Machine-learning estimates, not calculations

Fm-3m Ag(100) on Ibam SiSe2(110) by ML-predicted r²SCAN+rVV10 (remark: this method failed a lab check: work of separation) => separation work 0.43 J/m^2
fluorite-type PtIn2(111)/cubic Pd13Te3(111) by ML-predicted r²SCAN+rVV10 => separation work 2.96 J/m^2
tetragonal AgTaF6(001)/tetragonal Ca2ZnN2(001) by ML-predicted r²SCAN+rVV10 => separation work 1.15 J/m^2
hexagonal BeO(10-10)/rhombohedral RbPrSe2(10-14) by ML-predicted r²SCAN+rVV10 => separation work 0.78 J/m^2
tetragonal V3B2(110)/hexagonal TaB2(0001) by ML-predicted r²SCAN+rVV10 => separation work 6.3 J/m^2
cubic Co2MnSi(111)/rhombohedral NaYS2(0001) by ML-predicted r²SCAN+rVV10 (remark: this method failed a lab check: work of separation) => separation work 1.04 J/m^2
hexagonal BeO(10-10)/orthorhombic Ag2GeO3(010) by ML-predicted r²SCAN+rVV10 => separation work 1.28 J/m^2
I4/mmm TiAl3(101) on P2/c YTaO4(010) by ML-predicted r²SCAN+rVV10 (remark: this method failed a lab check: work of separation) => separation work 1.43 J/m^2
hexagonal YCu5(11-21)/fcc Pd(111) by ML-predicted r²SCAN+rVV10 => separation work 4.12 J/m^2
cubic Ti2C(110)/cubic MgRh2O4(110) by ML-predicted r²SCAN+rVV10 (remark: this method failed a lab check: work of separation) => separation work 6.56 J/m^2
hexagonal Nb2GaC(0001)/orthorhombic Y3Ge5(011) by ML-predicted r²SCAN+rVV10 => separation work 3.49 J/m^2
Fd-3m ZrMo2(111) on Im-3m W(110) by ML-predicted r²SCAN+rVV10 => separation work 6.02 J/m^2